amorphous Mg–Al–Hf–O (28.9 at.% Mg, 8.9 at.% Al, 6.7 at.% Hf and 55.6 at.% O) by ML-r2SCAN with HSE06's shift (remark: a learned potential made the glass; this method failed a lab check) → estimated Eg (Tauc) 5.12 eV
amorphous La–Ti–Al–O (23 at.% La, 8.1 at.% Ti, 7.3 at.% Al and 61.6 at.% O) by ML-r2SCAN with HSE06's shift (remark: a learned potential made the glass; this method failed a lab check) → estimated Eg (Tauc) 4.77 eV
amorphous Al–Zr–Sr–O–N (29.1 at.% Al, 8.6 at.% Zr, 1.6 at.% Sr, 57 at.% O and 3.6 at.% N) by ML-r2SCAN with HSE06's shift (remark: a learned potential made the glass; this method failed a lab check) → estimated Eg (Tauc) 4.94 eV
amorphous SnTeS (atomic ratio Sn:Te:S = 37:27:36) by ML-r2SCAN with HSE06's shift (remark: a learned potential made the glass; this method failed a lab check) → estimated Eg (Tauc) 0.69 eV
amorphous S73Ti27 oxide by ML-r2SCAN with HSE06's shift (remark: a learned potential made the glass; this method failed a lab check) → estimated Eg (Tauc) 3.97 eV
amorphous Si–B–O–N (31 at.% Si, 9.8 at.% B, 24.3 at.% O and 34.9 at.% N) by ML-r2SCAN with HSE06's shift (remark: a learned potential made the glass; this method failed a lab check) → estimated Eg (Tauc) 4.87 eV
amorphous In28La3Te32Sb37 by ML-r2SCAN with HSE06's shift (remark: a learned potential made the glass; this method failed a lab check) → estimated Eg (Tauc) 0.34 eV
amorphous Si94Ba6 oxynitride with 43% N by ML-r2SCAN with HSE06's shift (remark: a learned potential made the glass; this method failed a lab check) → estimated Eg (Tauc) 5.12 eV
amorphous Ge17Sb17Se32Te34 by ML-r2SCAN with HSE06's shift (remark: a learned potential made the glass; this method failed a lab check) → estimated Eg (Tauc) 0.98 eV
amorphous Ge–Ta–O (19.1 at.% Ge, 12.2 at.% Ta and 68.7 at.% O) by ML-r2SCAN with HSE06's shift (remark: a learned potential made the glass; this method failed a lab check) → estimated Eg (Tauc) 5.02 eV
amorphous Mg37In12Te51 by ML-r2SCAN with HSE06's shift (remark: a learned potential made the glass; this method failed a lab check) → estimated Eg (Tauc) 1.89 eV
amorphous B–Al–Si–O–N (19.5 at.% B, 15.3 at.% Al, 7.6 at.% Si, 38 at.% O and 19.6 at.% N) by ML-r2SCAN with HSE06's shift (remark: a learned potential made the glass; this method failed a lab check) → estimated Eg (Tauc) 5.31 eV
amorphous Na72Ca23C5 oxynitride with 60% N by ML-r2SCAN with HSE06's shift (remark: a learned potential made the glass; this method failed a lab check) → estimated Eg (Tauc) 2.23 eV
amorphous AsTeS (atomic ratio As:Te:S = 18:66:16) by ML-r2SCAN with HSE06's shift (remark: a learned potential made the glass; this method failed a lab check) → estimated Eg (Tauc) 0.64 eV
amorphous Al–Bi–Ge–O (18 at.% Al, 17.3 at.% Bi, 3.9 at.% Ge and 60.8 at.% O) by ML-r2SCAN with HSE06's shift (remark: a learned potential made the glass; this method failed a lab check) → estimated Eg (Tauc) 3.77 eV
amorphous Ta–Al–Si–O–N (27.8 at.% Ta, 2.81 at.% Al, 0.62 at.% Si, 56.39 at.% O and 12.38 at.% N) by ML-r2SCAN with HSE06's shift (remark: a learned potential made the glass; this method failed a lab check) → estimated Eg (Tauc) 3.82 eV